Properties predicted by machine learning for possibly hypothetical materials (not simulated directly):

Crystal & Space group & Case & Method & Remark & Result \\
\hline
C2/m Ga2O3(100) on P4/ncc Sr3SiO5(110) & - & - & ML-r²SCAN+rVV10 & this method failed a lab check & W$_{sep}$ 0.99 J m-2 \\
Fm-3m Cu(100) on P2/c InTaO4(010) & - & - & ML-r²SCAN+rVV10 & this method failed a lab check & W$_{sep}$ 1.42 J m-2 \\
Sb14P7S36 & Pmma & - & ML-HSE06 & - & predicted electronic band gap 0.28 eV \\
Sc$_{2}$Te$_{5}$Pd$_{4}$Se$_{3}$ (211) & Pm-3, cubic & - & ML-r2SCAN & - & E$_{vac}$ − E$_{F}$ 5.06 eV \\
IrNaK$_{2}$F$_{6}$ (111) & Fm-3m, cubic & - & ML-r2SCAN & - & ionization potential (IP) 3.41 eV \\
IrFeIn4 & P3 & - & ML-r²SCAN+rVV10 & - & formation enthalpy -0.07 eV atom⁻¹ \\
CuAl3As2Se2 & P-4m2 & Si on As's site & ML-HSE06 & further charges may be stable & (0/1−) defect level above the top of the valence band 0.32 eV \\
BaCaNb$_{2}$Cu$_{3}$O$_{10}$ & R$\bar{3}$, #148 & - & ML-r2SCAN & without LO-TO splitting & highest optical phonon frequency at Γ 806 cm⁻¹ \\
Sn$_{7}$Cd$_{2}$Te$_{10}$ & P-3m1, trigonal & - & ML-r2SCAN & - & predicted electronic band gap 0.00 eV \\
cubic ZrB$_{12}$(100) on an orthorhombic FeSe$_{2}$(101) substrate & - & - & ML-r²SCAN+rVV10 & this method failed a lab check & W$_{sep}$ 1.61 J m-2 \\
amorphous Sc48Si32Al20 oxide & - & - & an ML model of a learned potential & - & volumetric mass density 3.11 g cm⁻³ \\
film of tetragonal PrOI(001) on wolframite-type ZnWO$_{4}$(010) & - & - & ML-r²SCAN+rVV10 with HSE06 band edges & 4f levels left out & VBO (PrOI − ZnWO$_{4}$) 1.01 eV \\
InCdAsS & P3m1, trigonal & - & ML-r²SCAN and r²SCAN+rVV10 & - & ε(0) 11.8 \\
Sr$_{3}$AsP & P2$_{1}$/c, monoclinic & - & ML-r2SCAN & - & orientation-averaged linear expansion coefficient α(300 K) 13.2 10⁻⁶/K \\
Mg3TeSe2 & Cc & Li on Mg's site, in the growth that favours it most & ML-r²SCAN+rVV10 with HSE06 band edges & further charges may be stable & energy of defect formation with the Fermi level at the gap centre 0.48 eV \\
LiTaO$_{3}$(11−20) with a Sn(100) overlayer & - & - & ML-r²SCAN+rVV10 with HSE06 band edges & - & Schottky barrier Φ$_{n}$ 0.99 eV \\